GaP0.25Sb0.75/In0.625Al0.125Ga0.25As on GaSb(001); ML-HSE06 with spin–orbit coupling (remark: this method failed a lab check); ΔEv (GaP0.25Sb0.75 relative to In0.625Al0.125Ga0.25As): 0.45 eV
Hg0.125Cd0.6875Mg0.1875Te/MgSe0.0625Te0.9375 on CdSe0.0625Te0.9375(001); ML-HSE06 with spin–orbit coupling (remark: this method failed a lab check); ΔEv (Hg0.125Cd0.6875Mg0.1875Te relative to MgSe0.0625Te0.9375): 0.61 eV
GaP/Al0.6875Ga0.3125As, coherently strained to (001)-oriented InP; ML-HSE06 with spin–orbit coupling (remark: this method failed a lab check); ΔEv (GaP relative to Al0.6875Ga0.3125As): 0.18 eV
In0.6875Al0.3125As/AlAs0.6875P0.3125, coherently strained to (001)-oriented GaAs0.125P0.875; ML-HSE06 with spin–orbit coupling (remark: this method failed a lab check); ΔEv (In0.6875Al0.3125As relative to AlAs0.6875P0.3125): 0.84 eV
In0.125Ga0.875As0.125Sb0.875/In0.125Al0.125Ga0.75Sb on GaAs(001); ML-HSE06 with spin–orbit coupling (remark: this method failed a lab check); ΔEv (In0.125Ga0.875As0.125Sb0.875 relative to In0.125Al0.125Ga0.75Sb): -0.04 eV
In0.1875Ga0.8125As0.6875Sb0.3125/In0.6875Ga0.3125P, coherently strained to (001)-oriented In0.3Ga0.7As; ML-HSE06 with spin–orbit coupling (remark: this method failed a lab check); ΔEv (In0.1875Ga0.8125As0.6875Sb0.3125 relative to In0.6875Ga0.3125P): 0.82 eV
Si0.8125Ge0.1875/Si0.96875Sn0.03125, coherently strained to (110)-oriented GaAs; ML-HSE06 with spin–orbit coupling (remark: this method failed a lab check); ΔEv (Si0.8125Ge0.1875 relative to Si0.96875Sn0.03125): 0.06 eV
In0.4375Ga0.5625As0.3125P0.6875/MgS, coherently strained to (110)-oriented GaAs; ML-HSE06 with spin–orbit coupling (remark: this method failed a lab check); ΔEv (In0.4375Ga0.5625As0.3125P0.6875 relative to MgS): 2.34 eV
In0.0625Al0.9375P/Al0.8125Ga0.1875As on GaAs(001); ML-HSE06 with spin–orbit coupling (remark: this method failed a lab check); ΔEv (In0.0625Al0.9375P relative to Al0.8125Ga0.1875As): -0.43 eV
GaSb/Al0.3125Ga0.6875Sb, coherently strained to (001)-oriented GaP0.0625Sb0.9375; ML-HSE06 with spin–orbit coupling (remark: this method failed a lab check); ΔEv (GaSb relative to Al0.3125Ga0.6875Sb): 0.13 eV
Si0.625Ge0.3125Sn0.0625/Si0.1875Ge0.8125 on Ge(001); ML-HSE06 with spin–orbit coupling (remark: this method failed a lab check); ΔEv (Si0.625Ge0.3125Sn0.0625 relative to Si0.1875Ge0.8125): -0.21 eV
Mg0.3125Zn0.6875O/In0.0625Al0.9375N on GaN(0001); ML-HSE06 with spin–orbit coupling (remark: this method failed a lab check); ΔEv (Mg0.3125Zn0.6875O relative to In0.0625Al0.9375N): 0.35 eV
Al0.75Ga0.25Sb/In0.1875Al0.0625Ga0.75Sb, coherently strained to (110)-oriented In0.8125Ga0.1875As; ML-HSE06 with spin–orbit coupling (remark: this method failed a lab check); ΔEv (Al0.75Ga0.25Sb relative to In0.1875Al0.0625Ga0.75Sb): -0.37 eV
In0.25Ga0.75As0.25Sb0.75/InAs0.125P0.875, coherently strained to (001)-oriented GaSb; ML-HSE06 with spin–orbit coupling (remark: this method failed a lab check); ΔEv (In0.25Ga0.75As0.25Sb0.75 relative to InAs0.125P0.875): 0.68 eV
In0.25Al0.25Ga0.5P/Al0.3125Ga0.6875P, coherently strained to (001)-oriented GaP; ML-HSE06 with spin–orbit coupling (remark: this method failed a lab check); ΔEv (In0.25Al0.25Ga0.5P relative to Al0.3125Ga0.6875P): 0.16 eV
GaAs0.4375Sb0.5625/In0.25Al0.75As0.6875Sb0.3125, coherently strained to (001)-oriented InAs; ML-HSE06 with spin–orbit coupling (remark: this method failed a lab check); ΔEv (GaAs0.4375Sb0.5625 relative to In0.25Al0.75As0.6875Sb0.3125): 0.46 eV
Al0.1875Ga0.8125P0.5Sb0.5/Hg0.25Zn0.75S, coherently strained to (110)-oriented MgS0.9375Te0.0625; ML-HSE06 with spin–orbit coupling (remark: this method failed a lab check); ΔEv (Al0.1875Ga0.8125P0.5Sb0.5 relative to Hg0.25Zn0.75S): 1.36 eV
In0.5625Ga0.4375As/In0.9375Al0.0625As on InAs0.625P0.375(001); ML-HSE06 with spin–orbit coupling (remark: this method failed a lab check); ΔEv (In0.5625Ga0.4375As relative to In0.9375Al0.0625As): 0.08 eV
InAs/Hg0.0625Cd0.9375S0.125Se0.5625Te0.3125, coherently strained to (110)-oriented GaSb; ML-HSE06 with spin–orbit coupling (remark: this method failed a lab check); ΔEv (InAs relative to Hg0.0625Cd0.9375S0.125Se0.5625Te0.3125): 0.38 eV
AlAs0.1875P0.8125/In0.0625Ga0.9375As, coherently strained to (110)-oriented Al0.75Ga0.25P; ML-HSE06 with spin–orbit coupling (remark: this method failed a lab check); ΔEv (AlAs0.1875P0.8125 relative to In0.0625Ga0.9375As): -1.24 eV
GaP0.375Sb0.625/In0.25Al0.75P, coherently strained to (001)-oriented In0.25Al0.75As; ML-HSE06 with spin–orbit coupling (remark: this method failed a lab check); ΔEv (GaP0.375Sb0.625 relative to In0.25Al0.75P): 1.22 eV
AlSb/In0.4375Al0.5625Sb on GaSb(001); ML-HSE06 with spin–orbit coupling (remark: this method failed a lab check); ΔEv (AlSb relative to In0.4375Al0.5625Sb): -0.32 eV
In0.375Ga0.625N/Cd0.125Zn0.875O, coherently strained to (0001)-oriented In0.125Ga0.875N; ML-HSE06 with spin–orbit coupling (remark: this method failed a lab check); ΔEv (In0.375Ga0.625N relative to Cd0.125Zn0.875O): 0.21 eV
In0.5625Ga0.4375As/In0.75Ga0.25As0.9375P0.0625 on InP(001); ML-HSE06 with spin–orbit coupling (remark: this method failed a lab check); ΔEv (In0.5625Ga0.4375As relative to In0.75Ga0.25As0.9375P0.0625): -0.03 eV
Al0.25Ga0.75As0.875P0.125/Hg0.625Zn0.375S, coherently strained to (001)-oriented GaAs; ML-HSE06 with spin–orbit coupling (remark: this method failed a lab check); ΔEv (Al0.25Ga0.75As0.875P0.125 relative to Hg0.625Zn0.375S): 0.67 eV
MgS/AlAs0.75P0.25 on ZnSe0.875Te0.125(001); ML-HSE06 with spin–orbit coupling (remark: this method failed a lab check); ΔEv (MgS relative to AlAs0.75P0.25): -2.09 eV
Si0.03125Ge0.96875/GaP0.5625Sb0.4375, coherently strained to (001)-oriented In0.1875Al0.8125As0.0625P0.9375; ML-HSE06 with spin–orbit coupling (remark: this method failed a lab check); ΔEv (Si0.03125Ge0.96875 relative to GaP0.5625Sb0.4375): 0.24 eV
Al0.5625Ga0.4375P/Al0.25Ga0.75As0.625Sb0.375, coherently strained to (001)-oriented GaAs; ML-HSE06 with spin–orbit coupling (remark: this method failed a lab check); ΔEv (Al0.5625Ga0.4375P relative to Al0.25Ga0.75As0.625Sb0.375): -1.09 eV
In0.0625Al0.9375N/Al0.0625In0.9375N, coherently strained to (10−10)-oriented AlN; ML-HSE06 with spin–orbit coupling (remark: this method failed a lab check); ΔEv (In0.0625Al0.9375N relative to Al0.0625In0.9375N): -1.39 eV
InAs/Zn0.125Mg0.875S0.375Se0.625, coherently strained to (001)-oriented Zn0.625Cd0.375Se; ML-HSE06 with spin–orbit coupling (remark: this method failed a lab check); ΔEv (InAs relative to Zn0.125Mg0.875S0.375Se0.625): 2.00 eV
In0.5Ga0.5As0.9375Sb0.0625/In0.5625Al0.4375As, coherently strained to (001)-oriented InP; ML-HSE06 with spin–orbit coupling (remark: this method failed a lab check); ΔEv (In0.5Ga0.5As0.9375Sb0.0625 relative to In0.5625Al0.4375As): 0.31 eV
In0.375Ga0.625As/Al0.1875Ga0.8125As0.125Sb0.875, coherently strained to (001)-oriented InP; ML-HSE06 with spin–orbit coupling (remark: this method failed a lab check); ΔEv (In0.375Ga0.625As relative to Al0.1875Ga0.8125As0.125Sb0.875): -0.61 eV